## AuFeP (P21/m)
ML-DFT (r2SCAN) results
degree of transport spin polarisation: 22 %

## CoGeTe (P21/c)
ML-DFT (r2SCAN) results
degree of transport spin polarisation: 72 %

## SiCoNi2 (R-3m)
ML-DFT (r2SCAN) results
degree of transport spin polarisation: 38 %

## Rb3GaNp3Te8 (R-3m)
ML-DFT (r2SCAN) results
degree of transport spin polarisation: 75 %

## ZrV6P4 (P-6m2)
ML-DFT (r2SCAN) results
degree of transport spin polarisation: -4 %

## CrSn3Te6 (R3)
ML-r2SCAN+rVV10 results
degree of transport spin polarisation: -3 %

## Mn4Fe2Mo3Pt3N3 (F-43m)
ML-DFT (r2SCAN) results
degree of transport spin polarisation: 0 %

## Mn5PtCd2 (P-4m2)
ML-DFT (r2SCAN) results
degree of transport spin polarisation: 22 %

## PtIr2Zn (P4/mmm)
ML-DFT (r2SCAN) results
degree of transport spin polarisation: 4 %

## Ti4Ni3Pd9 (Amm2)
ML-DFT (r2SCAN) results
degree of transport spin polarisation: 8 %

## SrCuAl (P-62m)
ML-DFT (r2SCAN) results
degree of transport spin polarisation: 2 %

## Ca9Al6CuNi3Pt18 (Im-3m)
ML-DFT (r2SCAN) results
degree of transport spin polarisation: 10 %

## Cu2Pd3 (C2/c)
ML-DFT (r2SCAN) results
degree of transport spin polarisation: 23 %

## CrCo14Al (P4/mmm)
ML-DFT (r2SCAN) results
degree of transport spin polarisation: 35 %

## ScNi4Mg (F-43m)
ML-DFT (r2SCAN) results
degree of transport spin polarisation: -5 %

## YTa2Ru2 (I4/mmm)
ML-DFT (r2SCAN) results
degree of transport spin polarisation: 0 %

## Zr6TiCrN10 (Cmcm)
ML-DFT (r2SCAN) results
degree of transport spin polarisation: -13 %

## Zr6MnGe2 (P-62m)
ML-DFT (r2SCAN) results
degree of transport spin polarisation: 20 %

## Ni6CoTi5 (Immm)
ML-DFT (r2SCAN) results
degree of transport spin polarisation: -2 %

## TaVAg (Imma)
ML-DFT (r2SCAN) results
degree of transport spin polarisation: 2 %

## CrMn2Te4 (C2/m)
ML-DFT (r2SCAN) results
degree of transport spin polarisation: 100 %

## Ag2CuIrO4 (P2/m)
ML-r2SCAN+U results
degree of transport spin polarisation: -70 %

## Zr2NiGe (P21/m)
ML-DFT (r2SCAN) results
degree of transport spin polarisation: 13 %

## PuCu2AgRu8O28 (P-6m2)
ML-r2SCAN+U results
degree of transport spin polarisation: 5 %

## Li6Eu5Sn9 (Cmcm)
ML-DFT (r2SCAN) results
degree of transport spin polarisation: -15 %

## Hf11Co10Cu3Sb6 (P21/m)
ML-DFT (r2SCAN) results
degree of transport spin polarisation: 20 %

## CaCu3NiRu3Pd12 (R-3)
ML-r2SCAN+U results
degree of transport spin polarisation: 19 %

## Fe2NiPd4Pt2 (Pmmn)
ML-DFT (r2SCAN) results
degree of transport spin polarisation: 64 %

## Pt2CoSi (P21/m)
ML-DFT (r2SCAN) results
degree of transport spin polarisation: 55 %

## ordered Ba0.5Ca0.5Cu2 (F-43m)
ML-DFT (r2SCAN) results
degree of transport spin polarisation: -3 %

## PaCo3 (R-3m)
ML-DFT (r2SCAN) results
degree of transport spin polarisation: 12 %